Estimates, from a fitted model

ML-estimated energy gap [eV]:
Zn₀.₀₃In₀.₉₇Te₀.₀₃As₀.₉₇ 0.56
Na₀.₉₈K₀.₀₂Bi₂AuO₅ 2.0
YNaTe₂ 2.3
cubic Tl₂SeBr₆ [Fm3̄m] 2.0
GaHO₁.₂S₀.₈ 4.0
WZn₂SO₇ 4.5
MnS₁.₉Te₀.₁ 1.8
KI0.75F0.25 6.1
AgRb2Se4Ta 2.3
Zn₀.₆S₀.₅₅Ga₀.₄₅P₀.₄ 2.4
CoPSe₃ 1.4
Pb0.95Ba0.05O1.968 1.7
Mn0.04TePb0.96 0.35
LiSb3F10 5.2
Sr₀.₉₄Ca₀.₀₆WSe₄ 1.6
cubic CsBr₀.₉₄Cl₀.₀₆ [Pm3̄m] 7.1
VBr₀.₉Cl₀.₁O 1.9
Cd₁₂Ge₁₆.₈₅Si₀.₁₅B₈O₅₈ 4.4
BaBi2Se4 0.66
BiZnSe₂Cl 1.4
AsPbO₃ 3.5
PdTl₂Cl₃I 1.4
Li3ScBr6 [P-31c] 4.4
Y₀.₁Sc₀.₉AgTe₂ 0.78
BiI0.34Br0.66 0.17
BaSiS3 4.1
Rb₂Hg₃B₁₆O₂₈ 3.7
FeP₂Si₂S₂ 1.2
Cs₀.₉₉Rb₀.₀₁GeSb 0.76
Ba0.97Sr0.03Cu3O4 1.1
MnMgLu₂O₆ 2.4
Ru₃Lu₄O₁₂ 0.63